Read every value below as a machine-learned estimate of what the stated method would give, not as a calculation or measurement. Some random noise has been added.

If you need the relaxed adhesion energy (work per area to split the interface, minimized over which surface keeps the impurity) for an overlayer of Cr(110) on Pd2Si(10-11) (Fe2P structure) with Cl at 3.5 atoms per nm² at the buried interface (remark: not checked against measurements), surrogate r2SCAN gives 1.2 J/m2.
The surrogate r2SCAN+rVV10 value of the work of separation for rutile-type IrO2(110) covered first with an amount of C equivalent to 0.28 ML and then with Ag(111) (remark: this method has passed no lab check, and failed one on pairs that react) is 0.3 J/m2.
When the interface between Ta(110) and rock salt-type MgO(110) containing F at an areal density of 3.4 nm^-2 (remark: this method failed a lab check: a work of adhesion's change between two substrates) is treated with surrogate r2SCAN+rVV10, the film-substrate work of separation (including relaxation, with the impurity remaining on the surface where it is more stable) is about 1.9 J/m².
The surrogate r2SCAN+rVV10 prediction for the relaxed film-substrate work of separation of an overlayer of CuAu(101) on rutile-type SnO2(101) with 0.60 ML of C at the buried interface (remark: this method failed a lab check: a work of adhesion's change between two substrates) is about 0.7 J/m2.
This section concerns the Ca(001)/Ga2O3(100) (β-gallia structure) stack with 2.3 atoms/nm² of Cl between the layers (remark: not checked against measurements), whose relaxed work of separation in surrogate r2SCAN is 1.4 J/m2.
Applied to Au(111)/C49-type TiSi2(111) with F at a coverage of 1 ML between film and substrate (remark: not checked against measurements), surrogate r2SCAN gives the relaxed separation work as 0.16 J/m2.
For the impurity-modified work of separation of the In(101)/RuSi(110) (caesium chloride structure) stack with O impurities at 8.4e14 cm⁻² between the layers (remark: not checked against measurements), surrogate r2SCAN yields about 1.0 J/m².
[surrogate r2SCAN+rVV10] The relaxed work of separation for rutile-type TiO2(110) covered first with 7.3e14 N atoms per square centimetre and then with Cu3Au(111) (remark: this method failed a lab check: a work of adhesion's change between two substrates) is 0.35 J/m2.
Next is the Ir(001)-on-lithium niobate-type LiTaO3(10-10) interface carrying Ti impurities at 5.0e14 cm⁻² (remark: not checked against measurements), where surrogate r2SCAN puts the impurity-modified work of separation at 2.11 J/m2.
Surrogate r2SCAN+rVV10 | TaN-ended tungsten carbide-type TaN(10-11) covered first with 4.4e14 H atoms per square centimetre and then with W(110) (remark: this method has passed no lab check, and failed one on pairs that react) | relaxed adhesion energy (work per area to split the interface, minimized over which surface keeps the impurity) | 3.9 J/m2
Checked the surrogate r2SCAN relaxed work of separation (impurity left on the energetically preferred surface) for tetragonal zirconia-type HfO2(101) coated with TiN(001), with F impurities at 6.7e14 cm⁻² at the boundary (remark: not checked against measurements) and got about 1.2 J/m².
Note on the Ag(111)-on-NiSi2(111) (fluorite structure) interface carrying 14.0 F atoms per square nanometre (remark: not checked against measurements): work of adhesion (energy per area to part the interface into relaxed surfaces, leaving the impurity where the energy is lower) with surrogate r2SCAN is 0.2 J/m².
